Rough figures, taken from calculations and perturbed at random.

If approximate r2SCAN+rVV10 with HSE06 band edges is used for Hf(0001) on YVO4(110) (zircon structure) (remark: the interface didn't stay intact), the resulting n-type barrier height is about 0.46 eV.
Within approximate r2SCAN with HSE06 band edges, the n-type barrier height for GdB6 on H-terminated diamond(110) (remark: this method failed its lab check; 4f levels left out) comes to 3.87 eV.
Note that the approximate r2SCAN with HSE06 band edges n-type barrier height for Ga/diamond (110) (remark: this method failed its lab check) is about 4.31 eV.
The n-type barrier height that approximate r2SCAN+rVV10 with HSE06 band edges assigns to the Cu (111)/CeO<sub>2</sub> (111) interface is about 0.95 eV.
Modelling V<sub>3</sub>Pd/ZnO (10-10) (remark: this method failed its lab check) with approximate r2SCAN with HSE06 band edges, one finds that the n-type barrier height is about -0.2 eV.
At the approximate r2SCAN with HSE06 band edges level, the n-type barrier height for TiAl<sub>2</sub>/CdTe (110) (remark: this method failed its lab check) is 0.1 eV.
Q: What is the approximate r2SCAN with hybrid band edges conduction band offset (barrier for electrons) for a-Ga<sub>0.6</sub>Ge<sub>0.4</sub>O<sub>1.24</sub>N<sub>0.31</sub> on top of GaN (remark: a learned potential made the glass; this method failed a lab check: barrier for electrons)? A: 0.70 eV.
The n-type barrier height obtained with approximate r2SCAN+rVV10 with HSE06 band edges for Zr(0001) on TiO2(101) (rutile structure) is 0.09 eV.
Evaluating the n-type barrier height for Y<sub>3</sub>Si<sub>5</sub>/InGaP<sub>2</sub> (110) (remark: this method failed a lab check: a barrier's change between two contacts on one III–V crystal; this method failed a lab check: a barrier's change between two nitrides or other such compounds on Si or Ge) with approximate r2SCAN with HSE06 band edges gives 0.79 eV.
The approximate r2SCAN with HSE06 band edges result for the n-type barrier height of RhIn/β-Ga<sub>2</sub>O<sub>3</sub> (-201) (remark: this method failed its lab check) is 0.29 eV.
Evaluating the n-type barrier height for the TiN (001)/LaScO<sub>3</sub> (010) interface with approximate r2SCAN+rVV10 with HSE06 band edges gives 2.65 eV.
We consider monoclinic As<sub>2</sub>Se<sub>3</sub> (010) contacted by rhombohedral PdCoO<sub>2</sub> (01-12) (remark: this method failed a lab check: a barrier's change between two metals on one substrate), for which the approximate r2SCAN+rVV10 with HSE06 band edges n-type barrier height is about 1.4 eV.
If approximate r2SCAN+rVV10 with HSE06 band edges is used for Rh(111) on CaTiO3(001) (orthorhombic perovskite structure), the resulting n-type barrier height is 0.89 eV.
